Learned estimates of DFT results for possibly hypothetical materials (not calculations):

With ML-r2SCAN, we obtain for Cu2 In2 Mo4 N1 (P4/mmm) a free-carrier plasma frequency of 3.50 eV.